Properties predicted by machine learning for possibly hypothetical materials (not first-principles results):

compound & symmetry & functional & birefringence \\
\hline
C₆H₅NS₄ & #2 & ML-r²SCAN & 0.640 \\